Values estimated by a neural network for real and hypothetical materials.

With ML-r²SCAN, we obtain for CaSO3 in P63 (at 300 K) an isotopically pure lattice thermal conductivity of 2.12 W/(m K). With ML-r2SCAN+U, we obtain for perovskite GdScO3 (T/K = 300) an isotopically pure lattice thermal conductivity of 4.2 W/(m K). Calculations on monoclinic Li3TlIn2O6 in C2/m, No. 12 (temperature: 300) with ML-r²SCAN yield a mean lattice thermal conductivity with one isotope of each element at 300 K by the Boltzmann equation in r2SCAN of 2.08 W/(m K). With ML-r²SCAN, we obtain for triclinic C8H6ClNO4 in P-1, No. 2 a mean lattice thermal conductivity with one isotope of each element at 300 K by the Boltzmann equation in r2SCAN of 1.55 W/(m K). With ML-r2SCAN+U, we obtain for monoclinic Mn7SnB2O16 in P2_1/c, No. 14 (T/K = 300) an isotopically pure lattice thermal conductivity of 4.7 W/(m K). With ML-r²SCAN, we obtain for Sr2ErMgMoO7 in P21 a mean lattice thermal conductivity with one isotope of each element at 300 K by the Boltzmann equation in r2SCAN of 2.76 W/(m K). With ML-r²SCAN, we obtain for cubic Y2MgTe4 in Fd-3m, No. 227 (temperature: 300) a mean lattice thermal conductivity with one isotope of each element at 300 K by the Boltzmann equation in r2SCAN of 3.7 W/(m K). Calculations on orthorhombic ordered Mg0.75Hg0.25O in Pmn2_1, No. 31 (temperature: 300) with ML-r²SCAN yield a mean lattice thermal conductivity with one isotope of each element at 300 K by the Boltzmann equation in r2SCAN of 10.6 W/(m K). With ML-r²SCAN, we obtain for orthorhombic Sc2WN4 in Pbam, No. 55 (T/K = 300) an isotopically pure lattice thermal conductivity of 9.6 W/(m K). Calculations on hexagonal K6FeSe4 in P6_3mc, No. 186 (T/K = 300) with ML-r2SCAN+rVV10 yield an isotopically pure lattice thermal conductivity of 0.86 W/(m K). With ML-r²SCAN, we obtain for cubic CdS2 in Pa-3, No. 205 (temperature: 300) a mean lattice thermal conductivity with one isotope of each element at 300 K by the Boltzmann equation in r2SCAN of 3.00 W/(m K). Calculations on Gd2Si2Te5H in P21 (temperature: 300) with ML-r²SCAN yield a mean lattice thermal conductivity with one isotope of each element at 300 K by the Boltzmann equation in r2SCAN of 1.17 W/(m K). With ML-r²SCAN, we obtain for orthorhombic SrCaPb in Pnma, No. 62 (temperature: 300) a mean lattice thermal conductivity with one isotope of each element at 300 K by the Boltzmann equation in r2SCAN of 1.58 W/(m K). Calculations on rhombohedral CuAlP2Se6 in R3, No. 146 with ML-r2SCAN+rVV10 yield a mean lattice thermal conductivity with one isotope of each element at 300 K by the Boltzmann equation in r2SCAN of 2.14 W/(m K). Calculations on monoclinic Dy2MgS4 in C2/m, No. 12 with ML-r²SCAN yield a mean lattice thermal conductivity with one isotope of each element at 300 K by the Boltzmann equation in r2SCAN of 3.4 W/(m K). With ML-r2SCAN+rVV10, we obtain for tetragonal Hg4BeTe5 in I-4, No. 82 (T/K = 300) an isotopically pure lattice thermal conductivity of 0.54 W/(m K).